Machine-learning estimates for materials that may not exist:

InNi5Rh6 (space group No. 71)
functional: ML-r2SCAN
reflectivity for light of wavelength 450 nm: 66.3 %

Ti2GeSi (space group R-3m)
functional: ML-r2SCAN
reflectivity for light of wavelength 450 nm: 47.5 %

LaGa2Al2 (space group Cmcm)
functional: ML-r2SCAN
reflectivity for light of wavelength 450 nm: 65.3 %

ErMo6Sn6 (space group No. 191)
functional: ML-r2SCAN
reflectivity for light of wavelength 450 nm: 49.4 %

Rh3S3Se2UY7 (space group No. 123)
functional: ML-r2SCAN
reflectivity for light of wavelength 450 nm: 33.6 %

Ca2Fe3IrO5Tb5 (space group No. 47)
functional: ML-r2SCAN
reflectivity for light of wavelength 450 nm: 34.3 %

Au2Zr7 (space group No. 164)
functional: ML-r2SCAN
reflectivity for light of wavelength 450 nm: 56.9 %

CuSe3SnTe (space group No. 38)
functional: ML-r2SCAN+rVV10
reflectivity for light of wavelength 450 nm: 44.1 %

Ge4La3Ni7 (space group No. 8)
functional: ML-r2SCAN
reflectivity for light of wavelength 450 nm: 47.6 %

LaCo2GaP (space group P3m1)
functional: ML-r2SCAN
reflectivity for light of wavelength 450 nm: 43.1 %

La2Pd3Sc (space group No. 123)
functional: ML-r2SCAN
reflectivity for light of wavelength 450 nm: 44.3 %

Cu14NbVY4 (space group No. 11)
functional: ML-r2SCAN
reflectivity for light of wavelength 450 nm: 52.0 %